Estimates, from a fitted model

Columns: ML-estimated band gap [eV]; ML-estimated atomic volume [Å³]; ML-estimated static dielectric constant
CsZr0.18W1.82O6 (Fd-3m) 3.33, 15.68, 27
Ba1.812H2.618Cl0.02Br0.98 3.08, 22.0, 10
TbCu0.04Ag0.96Te2 1.14, 28.9, 17
Hf7P6SO28 6.08, 13.27, 10
TiS1.92Te0.08 0.47, 19.57, 77
Ag0.1Li1.9In2GeS6 (Cc) 3.24, 22.5, 9
Rb0.8K0.2CdAuS2 2.63, 26.7, 10
Cs5Ti6CuSb27 0.35, 31.3, 25
Sb0.7P0.3SBr 2.22, 27.0, 32
Dy2.7Er0.3Se4O12F 4.63, 15.56, 10
Eu0.01Zn0.99Te 2.27, 28.3, 10
Sm2W5O18 3.51, 14.35, 13
TlGdSe2 1.61, 29.0, 22
Nb6VTa0.45Sb2.55O25 3.16, 14.03, 28
OsSb0.9Sm0.1S 0.92, 18.65, 26
Ge2NBr5 3.82, 31.2, 5.7